Estimated by a model fitted to DFT

| compound | functional | remark | work of separation [J/m²] |
|---|---|---|---|
| P6_3/mmc MoSe2(0001) grown on C2/c Nb2O5(100) | ML-r2SCAN+rVV10 | - | 0.4 |
| Imm2 Cu2GeTe3(010) grown on I-42d CuInSe2(110) | ML-r2SCAN+rVV10 | this method failed a lab check: work of separation | 1 |
| I-43m Li3NbO4(100) grown on P-4m2 InGaAs2(001) [zincblende (100)] | ML-r2SCAN+rVV10 | - | 0.7 |
| P6_3/mmc PtSn(10-10) grown on P4/mmm FePt(100) | ML-r2SCAN+rVV10 | - | 2.7 |
| NiAl(110)/niobium monoxide-type NbO(110) | ML-r2SCAN+rVV10 | this method has passed no lab check, and failed one on pairs that react | 2.7 |
| P4/mmm FePd(101) grown on Pm-3m Cu3Au(111) | ML-r2SCAN+rVV10 | - | 3.4 |
| Pm-3m SrZrO3(110) grown on R-3m RbErS2(10-14) | ML-r2SCAN+rVV10 | - | 0.8 |
| Fm-3m CeO2(110) on Fm-3m Rb2Se(111) | ML-r2SCAN+rVV10 | - | 0.5 |
| AgMg(110)/orthorhombic perovskite-type LaGaO3(100) | ML-r2SCAN+rVV10 | this method failed a lab check: a work of adhesion's change between two substrates | 1.4 |
| Pnma PtSi(100) on Fm-3m Ar(100) | ML-r2SCAN+rVV10 | this method failed a lab check: work of separation | 0.2 |
| Fd-3m NdPt2(100) grown on Fm-3m Al(100) | ML-r2SCAN+rVV10 | - | 3.6 |
| P-6m2 WC(10-11) grown on Pnma GeSe(100) | ML-r2SCAN+rVV10 | this method failed a lab check: work of separation | 2.3 |
| Pm-3n V3Sn(111) grown on P6_3mc PbI2(0001) [4H polytype] | ML-r2SCAN+rVV10 | this method failed a lab check: work of separation | 0.9 |
| Pm-3m CoAl(111) grown on R-3m Th3N4(01-15) | ML-r2SCAN+rVV10 | this method failed a lab check: work of separation | 2.8 |
| P6_3/mmc MnAs(10-10) grown on Pm-3m TaIr3(100) | ML-r2SCAN+rVV10 | - | 3.4 |
| Fd-3m NdPt2(110) grown on P6/mmm ZrB2(10-11) | ML-r2SCAN+rVV10 | - | 3.3 |
| I-42d AgAlTe2(101) on F-43m ZrCoBi(110) | ML-r2SCAN+rVV10 | - | 1.3 |
| Fd-3m LaNi2(100) grown on Fm-3m ScB12(110) | ML-r2SCAN+rVV10 | - | 3.8 |
| P4_2/mnm MoO2(001) grown on I4_1/amd Zr9S2(001) | ML-r2SCAN+rVV10 | - | 3.9 |
| P63/mmc Re(10-11) on C2/c Nb2O5(100) | ML-r2SCAN+rVV10 | this method failed a lab check: work of separation | 2.1 |
| Imma BaAg2(121) grown on Pnma Ni2Si(001) | ML-r2SCAN+rVV10 | - | 2.1 |
| P63/mmc AlTi4N3(0001) on P6/mmm AlB2(0001) | ML-r2SCAN+rVV10 | - | 7 |
| Zr(0001)/Co2Si-type Ni2Si(101) | ML-r2SCAN+rVV10 | this method has passed no lab check, and failed one on pairs that react | 4.4 |
| P4/nmm CuMnAs(001) on Pnma YCuS2(100) | ML-r2SCAN+rVV10 | this method failed a lab check: work of separation | 1.2 |